{"formula": "amorphous (In2O3)0.241(SnO2)0.44(Ga2O3)0.177(ZnO)0.142", "xc": "ML-r2SCAN+rVV10", "remark": "a learned potential made the glass", "energy of formation [eV/atom]": -1.8}
{"formula": "La0.5Bi0.5ScO3/KTaO3 heterostructure on SrTiO3(001)", "xc": "an ML model of a dielectric-dependent hybrid + spin-orbit coupling", "remark": "this method failed a lab check", "band offset CBM(second layer) − CBM(first layer) [eV]": -1.1}
{"formula": "ScWMoB6", "sg": "R3m, rhombohedral", "xc": "ML-DFT (r2SCAN)", "shear modulus G [GPa]": 233}
{"formula": "ScSbGe2", "sg": "Pbam", "xc": "ML-DFT (r2SCAN)", "shear modulus G [GPa]": 44}